Estimated by a model fitted to DFT

* film of Ca(111) on AlP(111)B: ML-estimated r2SCAN+rVV10 (remark: this method failed a lab check: work of separation) work of separation 2.25 J/m²
* Mo(110) on Sn-ended CaSnO3(010) (orthorhombic perovskite structure): ML-estimated r2SCAN+rVV10 (remark: this method failed a lab check: a work of adhesion's change between two substrates) work of separation 3.09 J/m²
* film of hexagonal NbN(10-10) on SrIn2O4(100): ML-estimated r2SCAN+rVV10 (remark: this method failed a lab check: work of separation) work of separation 1.61 J/m²
* Si3N4(10−10) (α-silicon nitride structure)/Al(111) interface: ML-estimated r2SCAN+rVV10 (remark: this method failed its lab check) work of separation 2.56 J/m²
* film of SrMg2Bi2(0001) on NaNO3(0001): ML-estimated r2SCAN+rVV10 work of separation 0.6 J/m²
* film of Ni2Si(101) on Sb2Te3(0001): ML-estimated r2SCAN+rVV10 (remark: this method failed a lab check: work of separation) work of separation 1.28 J/m²
* film of ScGe(010) on Bi2Al4O9(010): ML-estimated r2SCAN+rVV10 (remark: this method failed a lab check: work of separation) work of separation 1.65 J/m²
* film of La4O4Se3(100) on trigonal La2O3(0001): ML-estimated r2SCAN+rVV10 work of separation 0.68 J/m²
* film of Cu3Al(100) on CuCl(110): ML-estimated r2SCAN+rVV10 (remark: this method failed a lab check: work of separation) work of separation 1.13 J/m²
* P-3m1 Pr2O2S(01-11) on Pnnm In4Se3(100): ML-estimated r2SCAN+rVV10 work of separation 0.73 J/m²
* film of AuZn(110) on hexagonal NbN(10-11): ML-estimated r2SCAN+rVV10 work of separation 3.02 J/m²
* Pm-3m MgAu(110) on Pm-3m NbIr3(100): ML-estimated r2SCAN+rVV10 work of separation 3.37 J/m²
* film of Zr(10-11) on Lu(10-10): ML-estimated r2SCAN+rVV10 work of separation 3.07 J/m²
* film of Fe3Si(110) on Na2Se(111): ML-estimated r2SCAN+rVV10 (remark: this method failed a lab check: work of separation) work of separation 0.6 J/m²
* film of CuRhO2(11-20) on BeO(10-10): ML-estimated r2SCAN+rVV10 work of separation 1.22 J/m²
* film of YPt3(100) on Nb4N5(100): ML-estimated r2SCAN+rVV10 work of separation 2.86 J/m²
* film of CaTiO3(100) on trigonal SiO2(10-11): ML-estimated r2SCAN+rVV10 work of separation 1.99 J/m²
* film of ThGe(100) on hexagonal CdSe(10-10): ML-estimated r2SCAN+rVV10 (remark: this method failed a lab check: work of separation) work of separation 0.93 J/m²
* film of HgCdTe2(112) [zincblende (110)] on cubic ZnS(110): ML-estimated r2SCAN+rVV10 work of separation 0.3 J/m²
* film of CoPt(101) on TlCl(110): ML-estimated r2SCAN+rVV10 (remark: this method failed a lab check: work of separation) work of separation 0.82 J/m²
* film of NbIr(110) on TmAu(100): ML-estimated r2SCAN+rVV10 work of separation 3.61 J/m²
* P63/mmc Sm(0001) on Pbcn W2C(101): ML-estimated r2SCAN+rVV10 work of separation 3.95 J/m²
* Fm-3m Al(111) on P4/mmm K2PdCl4(001): ML-estimated r2SCAN+rVV10 (remark: this method failed a lab check: work of separation) work of separation 0.2 J/m²
* film of Re(10-11) on Cu(100): ML-estimated r2SCAN+rVV10 work of separation 4.21 J/m²
* Pnma GeSe(100) on Fm-3m NaCl(100): ML-estimated r2SCAN+rVV10 work of separation 0.24 J/m²
* P42/mnm Bi2MgO6(100) on Fm-3m CaSe(100): ML-estimated r2SCAN+rVV10 work of separation 1.35 J/m²
* film of Ce2N2Se(01-11) on La2O2S(01-11): ML-estimated r2SCAN+rVV10 work of separation 1.63 J/m²
* TiSi-terminated Ti5Si3(10−11) (Mn5Si3 type)/Ag(001) interface: ML-estimated r2SCAN+rVV10 (remark: this method has passed no lab check, and failed one on pairs that react) work of separation 2.3 J/m²
* I-4 InPS4(100) on P21 Te2O5(100): ML-estimated r2SCAN+rVV10 work of separation 0.82 J/m²
* I41md TaAs(001) on P4/mmm FePt(101): ML-estimated r2SCAN+rVV10 work of separation 4.91 J/m²
* film of ZnSe(110) on SrS(100): ML-estimated r2SCAN+rVV10 work of separation 0.34 J/m²
* film of AuSn4(010) on SiTe2(0001): ML-estimated r2SCAN+rVV10 work of separation 0.51 J/m²